Machine-learning estimates, not calculations

According to estimated HSE06, a single Se atom replacing O as a nearest neighbour of a single Mo atom replacing Al in θ-Al2O3 has an energy released by the reaction Mo_Al(+2) + Se_O(+1) → Mo_Al–Se_O(+3) of 0.17 eV.